According to ML-DFT-r2SCAN, Ge2Lu2Se5 in P-3m1 has an electronic contribution to the dielectric constant of 11.1.
According to ML-DFT-HSE06, LiPO3 in R-3 has an electronic contribution to the dielectric constant of 2.67.